# A fitted model's guesses (not calculations)

According to ML-r2SCAN+rVV10, bismuth sulfide chloride (Pnma, no. 62) (T = 300 K) has a Γ_4ph as a percentage of Γ_total for heat-carrying phonons of 11.8.
At the ML-r2SCAN+rVV10 level, Rb2Y2PaTe6 (C2/m, no. 12) shows a predicted slope of Eg versus the natural logarithm of volume of 1.12 eV.
At the ML-DFT-r2SCAN level, Ca24Mg7SnO32 (Fmmm, no. 69) shows an electron effective mass along [001] of 0.94 mₑ.
According to ML-DFT-r2SCAN, Ti7In2NiN5 (R-3, no. 148) has an optical reflectivity R at 650 nm of 54.9 %.
At the ML-r2SCAN+rVV10 level, TcF5 (I-4, no. 82) shows a predicted slope of the minimum direct gap vs. ln(V/V0) of 0.32 eV.
According to ML-DFT-r2SCAN, Rh4Pd5Ge4 (I4/m) has a minimum plasma frequency of 3.02 eV.
At the ML-DFT-r2SCAN level, La2Y3GaNi5 (P-43m, no. 215) shows an optical reflectivity R at 550 nm of 55.1 %.
At the ML-r2SCAN+U level, RbWO(P2O7) (P21/c, no. 14) shows a ZPE of 89 meV per atom.